A fitted model's guesses for real and hypothetical materials

Calculations on SnCrZnS₄ (Imma) with ML-hybrid DFT (HSE06) yield a predicted energy band gap of 0.00 eV.

With ML-r²SCAN+rVV10 with HSE06 band edges, we obtain for the Bi₂Te₃ monolayer/Ti(0001) interface (remark: this method failed a lab check) a barrier height ΦBn of -0.61 eV.

Calculations on the MoP(10-11)/MgB₉N(01-15) interface with ML-r²SCAN+rVV10 (remark: this method failed a lab check) yield a work of interfacial separation of 3.30 J m-2.

With ML-r²SCAN+rVV10 with HSE06 band edges, we obtain for Si(110) covered by ZrSe₂(0001), lattice match 2 a valence band offset (ZrSe₂ relative to Si) of 0.10 eV.